Approximate values from a learned model.

With ML-r²SCAN, we obtain for tetragonal SiNi6Mo (space group P4/mmm) a formation energy of -0.16 eV per atom.